largely disordered AlBe on amorphous HfO2 with 7 O/nm² between them | ML-r2SCAN (remark: a learned potential made the glass; this method failed a lab check) | effective work function 3.49 eV
Ac₂MgHfTe₆(102) slab in P2₁/c, monoclinic | an ML model of the study of adsorption in HSE06+D4 (starting from r2SCAN+rVV10's structures) | adsorption energy of CO by HSE06+D4 -0.75 eV
Y₂AlGe₂ in P4/mbm, tetragonal, neutral Ge vacancy (V_Ge), Ge-rich | ML-r2SCAN | formation energy 1.53 eV
CaAu₅/3C-SiC(110) interface | ML-r2SCAN with HSE06 band edges (remark: this method failed a lab check) | electron barrier 0.49 eV
NaLaTe₂ in Pmmn, orthorhombic | ML-HSE06 | estimated band gap 1.89 eV
Mn₃Pt₄ in I4/mmm, tetragonal | ML-r2SCAN | shear modulus 86 GPa
KHf₂₀CuH₂₀N₃O₁₁ in P-1, triclinic | ML-r2SCAN+rVV10 | formation energy -1.60 eV/atom
Rb₂CaPO₃F₃ in Cm, monoclinic | ML-r2SCAN (remark: without LO-TO splitting) | highest zone-center phonon 1088 cm-1
Ti₈Al₃B₄O(011) slab in Pm, monoclinic | ML-RPBE | adsorption energy of O by RPBE -2.70 eV
amorphous Al43Mg30B27 oxide | ML-r2SCAN+rVV10 (remark: a learned potential made the glass) | density 2.78 g/cm³
SiO₂(001) (I-42d)/tetragonal ScPO₄(100) stack | ML-r2SCAN+rVV10 with HSE06 band edges | valence offset (film less substrate) -0.33 eV
Rb2AgPdF6 in Fmm2 | ML-LDA | formation energy -2.04 eV/atom